ML-r²SCAN+rVV10 shifted to the HSE06 gap predicts that C20H20MnN6O10 in P-1, no. 2 has an absorption coefficient at 589 nm from direct transitions of 0 per μm. ML-r²SCAN shifted to the HSE06 gap + SOC predicts that Bi2Fr2Pt in Cmcm, no. 63 has an absorption coefficient at 589 nm from direct transitions of 40 per μm.